{"formula": "tetragonal FeAg2GeS4", "sg": "I-42m", "case": "Ca atom occupying an Ag lattice site (Ca_Ag), in the growth that favours it most", "xc": "ML-r2SCAN+rVV10 with HSE06 band edges", "remark": "further charges may be stable", "formation energy with Fermi level in mid gap [eV]": 1.4}
{"formula": "orthorhombic MoZnTeO6", "sg": "P21212", "case": "F atom occupying an O lattice site (F_O), in the growth that favours it most", "xc": "ML-r2SCAN+rVV10 with HSE06 band edges", "remark": "further charges may be stable", "formation energy with Fermi level in mid gap [eV]": 0.2}
{"formula": "Ca2In2O5", "sg": "C2/m", "case": "Sm on Ca's site, in the growth that favours it most", "xc": "ML-r2SCAN with HSE06 band edges", "remark": "further charges may be stable", "formation energy with Fermi level in mid gap [eV]": -0.8}
{"formula": "MgZr2O5", "sg": "Cmcm", "case": "O vacancy, in the growth that favours it most", "xc": "ML-r2SCAN with HSE06 band edges", "remark": "further charges may be stable", "formation energy with Fermi level in mid gap [eV]": -0.6}
{"formula": "double perovskite MoZnBa2O6", "case": "In atom occupying an O lattice site (In_O), in the growth that favours it most", "xc": "ML-r2SCAN with HSE06 band edges", "remark": "further charges may be stable", "formation energy with Fermi level in mid gap [eV]": 2.0}
{"formula": "orthorhombic lithium peroxide (Li2O2)", "sg": "Pnnm", "case": "H interstitial (H_i), in the growth that favours it most", "xc": "ML-r2SCAN+rVV10 with HSE06 band edges", "remark": "further charges may be stable", "formation energy with Fermi level in mid gap [eV]": 0.6}
{"formula": "tetragonal BeAg2SiS4", "sg": "I-4", "case": "Be-site vacancy (V_Be), in the growth that favours it most", "xc": "ML-r2SCAN with HSE06 band edges", "remark": "further charges may be stable", "formation energy with Fermi level in mid gap [eV]": 0.1}
{"formula": "trigonal GeSb4S7", "sg": "P-3m1", "case": "Sb-site vacancy (V_Sb), in the growth that favours it most", "xc": "ML-r2SCAN+rVV10 with HSE06 band edges", "remark": "further charges may be stable", "formation energy with Fermi level in mid gap [eV]": -0.3}
{"formula": "Zn2TeSe", "sg": "Cm", "case": "interstitial H, in the growth that favours it most", "xc": "ML-r2SCAN+rVV10 with HSE06 band edges", "remark": "further charges may be stable", "formation energy with Fermi level in mid gap [eV]": 2.1}
{"formula": "rhombohedral Nb2AlNa3O6", "sg": "R-3m", "case": "interstitial Na (Na_i), in the growth that favours it most", "xc": "ML-r2SCAN with HSE06 band edges", "remark": "further charges may be stable", "formation energy with Fermi level in mid gap [eV]": 4.6}
{"formula": "orthorhombic ZnCd2MgO4", "sg": "Imma", "case": "interstitial O (O_i)", "xc": "an ML model of the study of a defect (r2SCAN, against HSE06's band edges)", "remark": "further charges may be stable", "defect's formation energy in mid-gap, under the growth that favours it [eV]": 2.6}
{"formula": "orthorhombic lanthanum(III) selenide (La2Se3)", "sg": "Fddd", "case": "K interstitial (K_i)", "xc": "an ML model of the study of a defect (r2SCAN, against HSE06's band edges)", "remark": "further charges may be stable", "defect's formation energy in mid-gap, under the growth that favours it [eV]": -0.4}